{"compound": "Sr3Ga4O9", "space_group": "P-1", "system": "interstitial H", "method": "an ML model of the study of a defect (r²SCAN, against HSE06's band edges)", "remark": "further charges may be stable", "E_form (mid-gap Fermi level, growth conditions favoring the defect) [eV]": 0.14}
{"compound": "ordered In0.25Ga0.75As", "space_group": "Pmn21", "system": "substitutional Os on the Ga site (OsGa)", "method": "an ML model of the study of a defect (r²SCAN, against HSE06's band edges)", "remark": "further charges may be stable", "E_form (mid-gap Fermi level, growth conditions favoring the defect) [eV]": 2.59}
{"compound": "ZnBe15O16", "space_group": "P3m1", "system": "O vacancy, in the growth that favours it most", "method": "ML-r²SCAN with HSE06 band edges", "remark": "further charges may be stable", "energy of defect formation with the Fermi level at the gap centre [eV]": 2.78}
{"compound": "MgSnP2", "space_group": "I-42d", "system": "Sn on P's site, in the growth that favours it most", "method": "ML-r²SCAN+rVV10 with HSE06 band edges", "remark": "further charges may be stable", "energy of defect formation with the Fermi level at the gap centre [eV]": 1.88}
{"compound": "YB3O6 (yttrium metaborate)", "space_group": "Ibam", "system": "substitutional Ca on the Y site (CaY), under the most favorable growth conditions for the defect", "method": "ML-r²SCAN with HSE06 band edges", "remark": "further charges may be stable", "energy of defect formation with the Fermi level at the gap centre [eV]": -0.47}
{"compound": "Mg4SnN4", "space_group": "P-1", "system": "substitutional Co on the Sn site (CoSn), under the most favorable growth conditions for the defect", "method": "ML-r²SCAN with HSE06 band edges", "remark": "further charges may be stable", "energy of defect formation with the Fermi level at the gap centre [eV]": 1.65}
{"compound": "stannite Cu2CdSnTe4", "system": "substitutional Ca on the Cd site (CaCd), under the most favorable growth conditions for the defect", "method": "ML-r²SCAN+rVV10 with HSE06 band edges", "remark": "further charges may be stable", "energy of defect formation with the Fermi level at the gap centre [eV]": 0.97}
{"compound": "KCuTiS3", "space_group": "P21/m", "system": "H interstitial (H_i)", "method": "an ML model of the study of a defect (r²SCAN, against HSE06's band edges)", "remark": "further charges may be stable", "E_form (mid-gap Fermi level, growth conditions favoring the defect) [eV]": 1.25}